Estimates, from a fitted model

For each compound: ML-estimated direct gap [electron-volts]; ML-estimated band gap [eV]
Ge₀.₃₄Sn₀.₆₆O = 2.63 1.31
Ho₇AlHg₃O₁₅ = 3.91 3.64
Ge₀.₅₆Sn₀.₄₄S = 1.46 1.37
Ti2Sb2O7 = 3.35 2.99
Sb₄F₅ = 2.87 2.41
CdZnGe₂As₄ = 0.92 0.86
ZrNiSe₂ = 0.65 0.48
SrS3 = 2.52 2.48
Co2Te9O12 = 2.44 2.37
CaTaBr₇ = 2.90 2.66
BiPbI3Br2 = 2.22 2.03
CaGeN₂ = 4.43 3.71
Y₄N₂S₃ = 2.40 2.30
Ga₅Sb₂P₃ = 1.63 1.51
Hf₂AlBr₂N₃ = 3.67 3.25
Sr₉In₂Ga₆O₂₁ = 4.38 4.04
ZnAl₀.₂₂Co₁.₇₈O₄ = 2.88 2.12
In₀.₉₅Fe₀.₀₅As₀.₄₄Sb₀.₅₆ (No. 216) = 0.42 0.29
Li₂GeS₃ = 3.77 3.26
Na₃ZrWBrN₄ = 3.79 2.88
Al₁.₀₂In₁.₉₆Ga₀.₉₆₉Li₀.₀₅₁P₄ (No. 216) = 2.30 2.20
CrSCl = 1.94 1.62
Cr₂Os₂O₇ = 0.42 0.37
ZrO₃ = 4.99 4.65